Q: What does ML-r²SCAN give for rhombohedral holmium oxide bromide [#166]?
A: The low-frequency dielectric constant is 8.7.

Task: estimate the ML-r²SCAN+rVV10 and PBEsol+U result for orthorhombic Sc3AlTe6 [#36].
Answer: low-frequency dielectric constant 20.9

Task: estimate the ML-r²SCAN and r²SCAN+rVV10 result for monoclinic Cd6Ga8SnS19 [#7].
Answer: low-frequency dielectric constant 11.5

Q: What does ML-r²SCAN and r²SCAN+rVV10 give for monoclinic Cs2BeS2 [#14]?
A: The low-frequency dielectric constant is 7.2.

Q: What does ML-r²SCAN give for triclinic AgZn2O(BO3) [#2]?
A: The low-frequency dielectric constant is 7.7.

Task: estimate the ML-r²SCAN+U and HSE06 result for monoclinic NaCu3MnTeO6 [#5].
Answer: low-frequency dielectric constant 10.9

Task: estimate the ML-r²SCAN result for Cd(OH)Cl [C2/c].
Answer: low-frequency dielectric constant 7.4

Task: estimate the ML-r²SCAN result for Dy2O2Se [P-3m1].
Answer: low-frequency dielectric constant 13.2